Approximate values from a learned model for possibly hypothetical materials (not simulated directly):

## a-Al0.75Hf0.13Si0.12O1.625
ML-r2SCAN+rVV10 results
remark: a learned potential made the glass
density: 4.1 g/cm3

## a-AlSiNbMgOxNy (Al:Si:Nb:Mg = 46:31:19:4, O:N = 34:66)
ML-r2SCAN+rVV10 results
remark: a learned potential made the glass
density: 3.7 g/cm3

## a-Ti0.43La0.37Ta0.2O1.915
ML-r2SCAN+rVV10 results
remark: a learned potential made the glass
density: 5.9 g/cm3

## a-Nb0.23Ge0.13Se0.64
ML-r2SCAN+rVV10 results
remark: a learned potential made the glass
density: 4.6 g/cm3

## amorphous Hf73Si27 oxynitride with 16% N
ML-r2SCAN+rVV10 results
remark: a learned potential made the glass
density: 7.8 g/cm3

## a-Ti0.55Al0.16Zr0.15Hf0.14O1.92
ML-r2SCAN+rVV10 results
remark: a learned potential made the glass
density: 5.0 g/cm3

## a-SiBaAlGeOxNy (Si:Ba:Al:Ge = 36:29:19:16, O:N = 66:34)
ML-r2SCAN+rVV10 results
remark: a learned potential made the glass
density: 4.1 g/cm3

## Fe0.71Al0.16Si0.13 metallic glass
ML-DFT-r2SCAN results
remark: a learned potential made the glass
density: 6.5 g/cm3

## a-Co0.28Fe0.15Se0.57
ML-r2SCAN+rVV10 results
remark: a learned potential made the glass
density: 5.7 g/cm3

## amorphous Ga42Al22Nb20La16 oxide
ML-r2SCAN+rVV10 results
remark: a learned potential made the glass
density: 4.9 g/cm3

## a-Al0.62Zr0.29Ti0.09O1.69
ML-r2SCAN+rVV10 results
remark: a learned potential made the glass
density: 4.0 g/cm3

## a-Ba0.21Ag0.14Si0.08S0.57
ML-r2SCAN+rVV10 results
remark: a learned potential made the glass
density: 4.5 g/cm3

## a-Zr0.43Ti0.3Al0.14La0.13O1.865
ML-r2SCAN+rVV10 results
remark: a learned potential made the glass
density: 4.9 g/cm3

## a-Ga0.12Ge0.43P0.08Se0.37
ML-r2SCAN+rVV10 results
remark: a learned potential made the glass
density: 4.8 g/cm3

## Ga0.84Ti0.16 metallic glass
ML-DFT-r2SCAN results
remark: a learned potential made the glass
density: 6.1 g/cm3

## a-Sb0.1Te0.46Se0.44
ML-r2SCAN+rVV10 results
remark: a learned potential made the glass
density: 5.3 g/cm3

## a-Sn0.11As0.4Se0.42S0.07
ML-r2SCAN+rVV10 results
remark: a learned potential made the glass
density: 4.6 g/cm3

## a-Zn0.64Ge0.26Ta0.1O1.41
ML-r2SCAN+rVV10 results
remark: a learned potential made the glass
density: 5.7 g/cm3

## amorphous Sb28Ge5Se38Te29
ML-r2SCAN+rVV10 results
remark: a learned potential made the glass
density: 5.3 g/cm3

## a-AlSiBOxNy (Al:Si:B = 52:34:14, O:N = 50:50)
ML-r2SCAN+rVV10 results
remark: a learned potential made the glass
density: 2.9 g/cm3

## a-Bi0.68Te0.32O1.66
ML-r2SCAN+rVV10 results
remark: a learned potential made the glass
density: 7.6 g/cm3

## amorphous SiO₂-La₂O₃ (molar ratio 67.5:32.5)
ML-r2SCAN+rVV10 results
remark: a learned potential made the glass
density: 4.6 g/cm3

## a-As0.05Te0.95
ML-r2SCAN+rVV10 results
remark: a learned potential made the glass
density: 5.7 g/cm3

## amorphous Ta83Zr17 oxide
ML-r2SCAN+rVV10 results
remark: a learned potential made the glass
density: 7.3 g/cm3

## a-Si0.43Ta0.31Hf0.26O2.155
ML-r2SCAN+rVV10 results
remark: a learned potential made the glass
density: 5.5 g/cm3

## amorphous Ta₂O₅-GeO₂-Ga₂O₃ (molar ratio 61.2:27.6:11.2)
ML-r2SCAN+rVV10 results
remark: a learned potential made the glass
density: 6.7 g/cm3

## amorphous Si37Se37S26
ML-r2SCAN+rVV10 results
remark: a learned potential made the glass
density: 2.7 g/cm3

## Sn0.58Pb0.39Ge0.03 metallic glass
ML-r2SCAN+rVV10 results
remark: a learned potential made the glass
density: 7.2 g/cm3

## a-Ag0.13Si0.04Te0.83
ML-r2SCAN+rVV10 results
remark: a learned potential made the glass
density: 6.1 g/cm3

## a-Ge0.08As0.31Se0.61
ML-r2SCAN+rVV10 results
remark: a learned potential made the glass
density: 4.3 g/cm3

## a-CaZrOxNy (Ca:Zr = 64:36, O:N = 60:40)
ML-r2SCAN+rVV10 results
remark: a learned potential made the glass
density: 3.8 g/cm3

## a-HfSiOxNy (Hf:Si = 74:26, O:N = 51:49)
ML-r2SCAN+rVV10 results
remark: a learned potential made the glass
density: 8.4 g/cm3